# Predictions of a model fitted to DFT for possibly hypothetical materials

With ML-r²SCAN, we obtain for Au2Pt2Pd7Ta7 [P-4m2, no. 115] a formation energy of -0.40 eV per atom.

Calculations on the (001) surface of TiNiFeGe2 [Pmma, no. 51] with ML-r²SCAN yield an adsorption energy of H by r2SCAN of -0.58 eV.

Calculations on the (001) surface of ZrNb8V12Ir3 [Pm] with ML-r²SCAN yield a work function of 3.97 eV.

With ML-r²SCAN with HSE06 band edges, we obtain for interstitial Zn in Be2ZnS3 [Fdd2, no. 43] (remark: further charges may be stable) a transition level above valence band (+1/0) of 2.74 eV.

With ML-GW (G0W0@r²SCAN), we obtain for TlCsO2 [R-3m, no. 166] a predicted band gap of 2.11 eV.

With ML-r²SCAN+rVV10, we obtain for the (10-10) surface of La2CSe [P63/mmc, no. 194] a surface energy of 0.87 J/m².

With ML-r²SCAN+rVV10, we obtain for a-Ga2O3-Ta2O5 (molar ratio 78:22) (remark: a learned potential made the glass) a formation energy of -2.28 eV/atom.

Calculations on AlSbB2O6 [C2/c, no. 15] (T = 300 K) with ML-r²SCAN yield an isotopically pure lattice thermal conductivity of 6.1 W/(m K).